Rough figures, taken from calculations and perturbed at random

approximate HSE06 gives Nb on Hf's site next to Y on Hf's site in monoclinic HfO2 (space group P21/c) a pairing energy (isolated defects minus complex) for neutral pair from neutral constituents of 3.23 eV.

approximate HSE06 predicts that Al on Si's site next to interstitial H in diamond cubic Si (space group Fd-3m) has a pairing energy (isolated defects minus complex) for Fermi level in the middle of the gap of 1.38 eV.

approximate HSE06 predicts that the complex formed by Ga-site Si and Ga-site Ti in monoclinic Ga2O3 has a pairing energy (isolated defects minus complex) for Si(Ga)^{+} + Ti(Ga)^{0} → (Si(Ga)-Ti(Ga))^{+} of 0.11 eV.

approximate HSE06 gives the complex formed by Hf-site Sr and Hf-site Y in HfZrO4 (space group Pc, #7) (an ordered alloy) a pairing energy (isolated defects minus complex) for neutral pair from neutral constituents of 0.51 eV.

approximate HSE06 gives the complex formed by Zr-site Si and a native O interstitial in monoclinic ZrO2 (space group P21/c, #14) (remark: some electrons of Si_Zr(-2) may be the host's own) a pairing energy (isolated defects minus complex) for Fermi level at the conduction band minimum of -0.05 eV.

approximate HSE06 predicts that B on C's site next to vanadium (V, which isn't a vacancy) on Si's site in 4H-SiC (space group P63mc) has a pairing energy (isolated defects minus complex) for B(C)^{-} + vanadium(Si)^{+} → (B(C)-vanadium(Si))^{0} of 1.08 eV.

approximate HSE06 gives the complex formed by Al-site Mg and Al-site Mg in sapphire (Al2O3) (remark: the host may rearrange around Mg_Al–Mg_Al(+2)) a pairing energy (isolated defects minus complex) for Mg(Al)^{+} + Mg(Al)^{+} → (Mg(Al)-Mg(Al))^{2+} of 0.06 eV.

approximate HSE06 predicts that the complex formed by Mo-site Ti and a Mo vacancy in 2H-MoS2 has a pairing energy (isolated defects minus complex) for Ti(Mo)^{-} + V(Mo)^{-} → (Ti(Mo)-V(Mo))^{2-} of 0.67 eV.

approximate HSE06 gives the complex formed by Ga-site Mg and As-site O in cubic GaAs a pairing energy (isolated defects minus complex) for neutral pair from neutral constituents of 2.43 eV.

approximate HSE06 gives B on Al's site next to C on N's site in wurtzite AlN (space group P63mc) a pairing energy (isolated defects minus complex) for B(Al)^{0} + C(N)^{-} → (B(Al)-C(N))^{-} of 0.44 eV.

approximate HSE06 gives the complex formed by In-site Zn and an In vacancy in zinc-blende InP (space group F-43m, #216) (remark: Zn_In–v_In(0) can rearrange into a lower defect; the host may rearrange around Zn_In–v_In(0); Zn_In–v_In can rearrange into a lower defect; v_In(0) can rearrange into a lower defect; the host may rearrange around v_In(0); v_In can rearrange into a lower defect) a pairing energy (isolated defects minus complex) for neutral pair from neutral constituents of 2.09 eV.

approximate HSE06 gives N on O's site next to interstitial H in rhombohedral LaAlO3 (space group R-3c) a pairing energy (isolated defects minus complex) for N(O)^{-} + H(i)^{-} → (N(O)-H(i))^{2-} of 0.17 eV.

approximate HSE06 gives the complex formed by In-site Sn and a native O interstitial in InGaZnO4 (space group P2/m, #10) (an ordered alloy) (remark: Sn_In–O_i(-1) is lower with its parts further apart) a pairing energy (isolated defects minus complex) for Sn(In)^{+} + O(i)^{2-} → (Sn(In)-O(i))^{-} of 0.64 eV.